Output of a DFT surrogate for real and hypothetical materials

ML-r²SCAN+rVV10 gives Pnma LaInO3(100) on P63/mmc YCuO2(11-20) (remark: this method failed a lab check) a work of separation of 1.57 J/m².
ML-r²SCAN+rVV10 gives a rhombohedral YOF(0001)/trigonal La2O2S(0001) junction (remark: this method failed a lab check) a work of separation of 1.24 J/m².
ML-r²SCAN+rVV10 predicts that a hexagonal LaCu2(10-11)/tetragonal SrGa4(112) junction (remark: this method failed a lab check) has a work of separation of 1.92 J/m².
ML-r²SCAN+rVV10 predicts that a rhombohedral LaCuO3(11-20)/orthorhombic Zn2SnO4(001) [spinel (100)] junction (remark: this method failed a lab check) has a work of separation of 1.51 J/m².
ML-r²SCAN+rVV10 gives a tetragonal CuGaS2(101)/orthorhombic PbCl2(001) junction (remark: this method failed a lab check) a work of separation of 0.47 J/m².
ML-r²SCAN+rVV10 gives P63mc BeO(10-10) on P42/mnm ZnF2(100), fit 2 (remark: this method failed a lab check) a work of separation of 1.12 J/m².
ML-r²SCAN+rVV10 predicts that a tetragonal ZrAl3(101)/tetragonal AlInAs2(001) [zincblende (100)] junction (remark: this method failed a lab check) has a work of separation of 1.69 J/m².
ML-r²SCAN+rVV10 predicts that a cubic LaSn3(100)/orthorhombic CaNb2O4(011) junction (remark: this method failed a lab check) has a work of separation of 1.41 J/m².
ML-r²SCAN+rVV10 gives an orthorhombic ZnAs(010)/cubic CdF2(110) junction, coincidence cell 2 (remark: this method failed a lab check) a work of separation of 0.93 J/m².
ML-r²SCAN+rVV10 gives a cubic LaZn(110)/cubic ZnSe2(100) junction (remark: this method failed a lab check) a work of separation of 3.10 J/m².
ML-r²SCAN+rVV10 gives a hexagonal GaS(0001)/tetragonal CuAlTe2(110) junction (remark: this method failed a lab check) a work of separation of 0.17 J/m².
ML-r²SCAN+rVV10 predicts that a cubic HfC(100)/cubic BaZrO3(100) junction (remark: this method failed a lab check) has a work of separation of 1.86 J/m².
ML-r²SCAN+rVV10 gives a rhombohedral MgAl2Se4(0001)/cubic SrF2(111) junction (remark: this method failed a lab check) a work of separation of 0.24 J/m².
ML-r²SCAN+rVV10 gives Fd-3m Pd13Te3(100) on Fm-3m NbN(100) (remark: this method failed a lab check) a work of separation of 2.23 J/m².
ML-r²SCAN+rVV10 gives an orthorhombic ThSe2(100)/cubic Si(111) junction (remark: this method failed a lab check) a work of separation of 1.48 J/m².
ML-r²SCAN+rVV10 gives I4/mmm In(110) on Pbam Ru5Si3(010), fit 2 (remark: this method failed a lab check) a work of separation of 2.57 J/m².
ML-r²SCAN+rVV10 predicts that a cubic Pd(100)/orthorhombic SrGa2Te4(010) junction (remark: this method failed a lab check) has a work of separation of 1.74 J/m².
ML-r²SCAN+rVV10 predicts that a cubic Al(100)/cubic BaO(100) junction (remark: this method failed a lab check) has a work of separation of 0.99 J/m².
ML-r²SCAN+rVV10 predicts that a cubic RbF(100)/cubic RuTe2(100) junction (remark: this method failed a lab check) has a work of separation of 0.22 J/m².
ML-r²SCAN+rVV10 gives Cmcm ZrSi(010) on Ama2 Sr2SnS4(100) (remark: this method failed a lab check) a work of separation of 0.89 J/m².
ML-r²SCAN+rVV10 gives a tetragonal Hf2Ge(112)/cubic LiI(100) junction (remark: this method failed a lab check) a work of separation of 0.81 J/m².
ML-r²SCAN+rVV10 predicts that a tetragonal Si3Ge(110) [diamond structure (100)]/orthorhombic Ru5Si3(010) junction (remark: this method failed a lab check) has a work of separation of 3.76 J/m².
ML-r²SCAN+rVV10 gives Pm-3m HfRu(100) on Fd-3m YPt2(110) (remark: this method failed a lab check) a work of separation of 4.16 J/m².
ML-r²SCAN+rVV10 predicts that an orthorhombic Sr2Nb2O7(010)/cubic Ge(110) junction, coincidence cell 2 (remark: this method failed a lab check) has a work of separation of 0.72 J/m².